Surrogate-model predictions

alpha-aluminum(III) oxide (space group R-3c), copper interstitial complexed with the vanadium interstitial; surrogate HSE06 (remark: shallow levels aren't counted); (4+/3+) level's depth below the conduction band minimum: 6 eV
GaSb (space group F-43m), Hf migration by the interstitial mechanism, zinc-blende, charge +1; ML-HSE06; migration barrier: 1.82 eV
yttrium sesquioxide (Y2O3) (space group Ia-3), vacancy-mediated manganese diffusion on the yttrium sublattice, bixbyite, 2- charge state; estimated HSE06; migration barrier: 2.56 eV
4H-carborundum, scandium substituting for silicon complexed with the hydrogen interstitial (Sc_{Si}–H_{i}); ML-HSE06; complex binding energy ((Sc_{Si}-H_{i}) (q = 0) from Sc_{Si} (q = -1) + H_{i} (q = +1), > 0 is attractive): 1.69 eV
wurtzite gallium mononitride, phosphorus substituting for gallium complexed with the potassium interstitial (P_{Ga}–K_{i}); ML-estimated HSE06 (remark: shallow levels aren't counted); (3+/1+) level relative to the valence band maximum: 2.3 eV
diamond (carbon), substitutional silver dopant complexed with the potassium interstitial (Ag_{C}–K_{i}); surrogate HSE06 (remark: shallow levels aren't counted); (1−/2−) level's depth below the conduction band minimum: 1.68 eV
α-quartz silicon(IV) oxide (space group P3221), potassium interstitial complexed with an oxygen interstitial (K_{i}–O_{i}); ML-estimated HSE06; complex binding energy ((K_{i}-O_{i}) (q = 0) from K_{i} (q = +1) + O_{i} (q = -1), > 0 is attractive): 1.7 eV
hafnium(IV) oxide (HfO2) (space group Pca21), iodine substituting for oxygen complexed with tin substituting for hafnium (I_{O}–Sn_{Hf}); surrogate HSE06 (remark: shallow levels aren't counted); (5+/3+) level relative to the valence band maximum: 0.41 eV